FeBe4S5 (Cmc2_1, orthorhombic) by ML-r²SCAN, averaged at 300 K, over all directions => ⟨m_h*⟩ 5 m0
amorphous 68Bi2O3-19Ga2O3-13Al2O3 (mol%) by ML-r²SCAN with HSE06's shift (remark: a learned potential made the glass; this method failed a lab check) => estimated Tauc gap 3.2 eV
(0 1 0) YZrCrB6 surface (Pbam, orthorhombic) by ML-DFT-r2SCAN => E_vac − E_F 4.0 eV
amorphous Al53Lu47 oxynitride with 19% N by ML-r²SCAN with HSE06's shift (remark: a learned potential made the glass; this method failed a lab check) => estimated Tauc gap 4.4 eV
AlAs0.125Sb0.875–AlP0.25Sb0.75 heterointerface grown on GaSb(001) by ML-HSE06 + SOC (remark: this method failed a lab check) => E_v(AlAs0.125Sb0.875) - E_v(AlP0.25Sb0.75) 0.0 eV
hexagonal ScB2(11-20)/trigonal BaMg2P2(0001) interface by ML-r²SCAN+rVV10 (remark: this method failed a lab check) => work of interfacial separation 1.8 J/m²
Y3Sr2Rh7 (R-3m, rhombohedral) by ML-DFT-r2SCAN => B_0 117 GPa
PbSr3S6 (P63/mcm) by ML-DFT-r2SCAN => G 18 GPa